CrP2/SiGe(110) metal-semiconductor junction by ML-r²SCAN → specific interfacial energy 1.28 J/m²